Surrogate-model predictions

ML-HSE06 predicts that one C atom in place of a host O atom and the W-on-Hf substitution side by side in baddeleyite-type HfO2 has a binding energy of the pair in charge state +8 of -2.31 eV.
estimated HSE06 predicts that a complex of a C vacancy and a Ni interstitial in 4H-SiC in P63mc has a charge-conserving binding energy for v_C(+1) + Ni_i(0) → v_C–Ni_i(+1) of 1.94 eV.
ML-estimated HSE06 gives substitutional B on the Al sublattice next to Y in place of one Al atom in θ-Al2O3 a neutral complex dissociation energy of 0.37 eV.
ML-predicted HSE06 gives a vacant titanium site beside a silicon atom occupying a titanium site in rutile TiO2 an association energy for Si_Ti(0) + v_Ti(0) → Si_Ti–v_Ti(0) of 0.31 eV.